crystal; space group; case; theory; remark; result
As0.37Ge0.25S0.25Si0.13 glass; -; -; ML-HSE06 hybrid DFT; a learned potential made the glass; predicted electronic gap not counting tail states 1.84 eV
S0.67As0.26Sb0.07 glass; -; -; ML-r²SCAN+D3; a learned potential made the glass; formation energy per atom (ΔE_f) -0.05 eV atom⁻¹
Ti; Pm-3n; dilute Al dopant; ML-r2SCAN meta-GGA; -; ΔH_sol (elemental solute reference) -1.08 eV
Ca2Li2S5Th; C2/m; -; ML-r²SCAN+rVV10; -; G 27.5 GPa
CaMo2O8Y; I-4; -; ML-r²SCAN+U and HSE06; -; ε_inf 4.29
Zn2Co3AlS8; P-43m; (210) surface; ML-r2SCAN meta-GGA; -; r²SCAN ΔE_ads(H) -0.47 eV
In3KSc4Te11; P3m1; -; ML-r²SCAN+rVV10; -; bulk modulus B 27.2 GPa
tetragonal TiAlN2 (001) [rock salt (100)]/cubic AgSbF6 (110) interface; -; -; ML-r²SCAN+rVV10 with HSE06 band edges; this method failed a lab check; Schottky barrier to the conduction band 0.29 eV
Zn0.74In0.22Sc0.04O1.13 glass; -; -; ML-r²SCAN+rVV10; a learned potential made the glass; modulus of elasticity in tension 96 GPa
bismuth zirconium hafnium oxynitride glass (Bi0.57Zr0.26Hf0.17O1.247N0.312); -; -; ML-r²SCAN+rVV10; a learned potential made the glass; ρ 7.87 g/cc
SnMgCrF7; Pnma; -; ML-r²SCAN+U and HSE06; -; ε(0) 12.2
GeMnO5Ti; Pnnm; -; ML-r²SCAN+U; -; effective hole mass 7.7 m_0